Rough figures, taken from calculations and perturbed at random

crystal, space group, system, method, result
2H-MoS2, P63/mmc, C on the S sublattice directly beside substitutional C on the S site, approximate HSE06, charge-conserving binding energy for C_S(-1) + C_S(-1) → C_S–C_S(-2) 0.84 eV
corundum (Al2O3), -, substitutional Cl on the O site directly beside a vacant O site, approximate HSE06, E(+3/+2) − E_VBM 3.84 eV
rock-salt MgO, -, Li substituting for Mg immediately neighbouring one B atom in place of a host Mg atom, approximate HSE06, binding energy of the complex formed via B_Mg(+1) + Li_Mg(-1) → B_Mg–Li_Mg(0) 0.7 eV
ZnO, P63mc, "interstitially diffusing Br in charge state -1, wurtzite", approximate r2SCAN, kinetic barrier to long-range diffusion (in all three dimensions) 1.12 eV
4H-SiC, -, Ga on Si's site next to a vacancy of C, approximate HSE06, +1/0 thermodynamic level below the CBM 1.33 eV
GaSb, F-43m, "migration of interstitial In, zinc-blende, charge +1", approximate HSE06, kinetic barrier to long-range diffusion (in all three dimensions) 1.32 eV
germanium, -, nearest-neighbor pair of a H atom at an interstitial site and Bi on the Ge site, approximate HSE06, neutral-state association energy 1.56 eV
silicon, -, substitutional S on the Si sublattice next to Se replacing a Si atom, approximate HSE06, association energy for S_Si(+1) + Se_Si(+1) → S_Si–Se_Si(+2) 2.67 eV